Within ML-r2SCAN+rVV10, a-Hf0.77Si0.2Y0.03O1.985 (remark: a learned potential made the glass) is found to have a density of 7.9 g/cm³.
Within ML-r2SCAN+rVV10, a-Ta0.44Ti0.33Sr0.23O1.99 (remark: a learned potential made the glass) is found to have a density of 6.0 g/cm³.
Within ML-r2SCAN+rVV10, amorphous Al47Si44Ga9 oxide (remark: a learned potential made the glass) is found to have a density of 2.8 g/cm³.
Within ML-r2SCAN+rVV10, amorphous Ge21Se19Te60 (remark: a learned potential made the glass) is found to have a density of 5.2 g/cm³.
Within ML-r2SCAN+rVV10, amorphous Zn57Al38In5 oxide (remark: a learned potential made the glass) is found to have a density of 4.6 g/cm³.
a-Si0.88Al0.12OxNy (N/(N+O) = 0.6) was studied in ML-r2SCAN+rVV10 (remark: a learned potential made the glass), where its density equals 2.9 g/cm³.
amorphous Zn50Ag27Si23 oxide was studied in ML-r2SCAN+rVV10 (remark: a learned potential made the glass), where its density equals 5.3 g/cm³.
Within ML-r2SCAN+rVV10, amorphous As22Te12S50Se16 (remark: a learned potential made the glass) is found to have a density of 3.5 g/cm³.